Estimated by a model fitted to DFT

Pnma PtSi(101) on P63/mmc Ru(0001) by surrogate r²SCAN+rVV10 -> ideal work of separation 3.74 J m⁻²
film of Mo$_2$B(101) on ZrSi(010) by surrogate r²SCAN+rVV10 -> ideal work of separation 3.77 J m⁻²